Properties predicted by machine learning for known or invented materials (not first-principles results).

[ML-r2SCAN+rVV10] orthorhombic Cu₂SbF₈ (Cmcm, #63): reflectance (λ = 633 nm) = 5.3 %
[ML-r2SCAN] orthorhombic MgPdNi₂ (Cmmm, #65): reflectance (λ = 633 nm) = 64.2 %
[ML-r2SCAN] orthorhombic Ti₂Cr₃PbO₆ (Immm, #71): reflectance (λ = 633 nm) = 38.0 %
[ML-r2SCAN] SrMgIn4 (Immm): reflectance (λ = 633 nm) = 67.3 %
[ML-r2SCAN] Ti6Mn3V2Si6 (R3): reflectance (λ = 633 nm) = 54.0 %
[ML-r2SCAN] cubic CaSc₄As₁₂ (Im-3, #204): reflectance (λ = 633 nm) = 50.0 %
[ML-r2SCAN] orthorhombic LaMgAuGe₂ (Pmmn, #59): reflectance (λ = 633 nm) = 48.8 %
[ML-r2SCAN] triclinic Cu₃BSb (P-1, #2): reflectance (λ = 633 nm) = 56.9 %
[ML-r2SCAN] monoclinic YMg₁₄ZnPt₈Rh₁₆ (C2/m, #12): reflectance (λ = 633 nm) = 63.1 %
[ML-r2SCAN] HfIn5 (Cmmm): reflectance (λ = 633 nm) = 70.8 %
[ML-r2SCAN] tetragonal Mg₂Ta₁₂Al₆Zn₄Rh₁₅ (I4mm, #107): reflectance (λ = 633 nm) = 52.7 %
[ML-r2SCAN] orthorhombic Sc₄GeSiC (Cmcm, #63): reflectance (λ = 633 nm) = 48.8 %
[ML-r2SCAN] cubic AgAuZnGa (F-43m, #216): reflectance (λ = 633 nm) = 73.6 %
[ML-r2SCAN] hexagonal Tb₃Pd₁₃B₂ (P6/mmm, #191): reflectance (λ = 633 nm) = 58.0 %
[ML-r2SCAN] La3MgB24 (P4/mmm): reflectance (λ = 633 nm) = 18.3 %
[ML-r2SCAN] trigonal CaAl₁₃ZnNi₇Pt (P-3m1, #164): reflectance (λ = 633 nm) = 53.4 %